Neural-network predictions for known or invented materials (not first-principles results)

ordered Ba0.5Sr0.5PtGa2 (space group Amm2); ML-r²SCAN; shear modulus: 26.3 GPa
Al2C2TaZr3 (space group P3m1); ML-r²SCAN+rVV10; shear modulus: 108 GPa
NiRbS4Sb (space group P4_2/mnm); ML-r²SCAN+rVV10; shear modulus: 8.9 GPa
Ca2Co (space group Pnma); ML-r²SCAN; shear modulus: 14.5 GPa